Learned estimates of DFT results for materials that may not exist (not simulated directly)

[ML-PBEsol+U] LiY₂PaO₆ in #14: sum of infrared (IR) band intensities = 8853 km/mol
[ML-DFT (r2SCAN)] Ca₂Ni₄InSb₃ in #115: solar absorptance of an opaque sample = 43.7 %
[ML-r2SCAN+rVV10] Y(0001) in contact with NiSi(111) (remark: this method failed a lab check): Young–Dupré contact angle = 1 °
[ML-r2SCAN+rVV10] P42/mnm RuO2(110) on I41/amd YSi2(101), fit 4: minimum interfacial distance = 1.73 Å
[ML-r2SCAN+rVV10 with HSE06 band edges] Rb₃(SH)S in #14, S antisite on the H site, growth conditions giving the lowest defect formation energy (remark: further charges may be stable): formation energy in the -1 charge state with the Fermi level at the valence band maximum = 2.91 eV
[ML-DFT (r2SCAN)] Al₄GaAu in #35: N(EF) = 0.288 per eV per atom
[ML-r2SCAN + SOC] GaSeCl₇ in #140: SOC-induced conduction-band spin splitting = 0.0 meV
[ML-DFT (r2SCAN)] Sb₃Pt₄Si₂ in #12: solar absorptance of an opaque sample = 39.5 %
[ML-r2SCAN+U] ZnCr2O5 in Cmcm: Poisson ratio = 0.339
[ML-r2SCAN+U] NdMnO₄ in #85 (remark: 4f moments left out): maximum on-site magnetic moment = 1.72 μ_B
[ML-DFT (r2SCAN)] BiIn4SnSe8 in R3m: absorptive part of the interband relative permittivity at 0.5 eV = 3.12
[ML-r2SCAN+U] PuMn5FeO11 in Pmm2: electron DOS mass mde = 2.20 m_e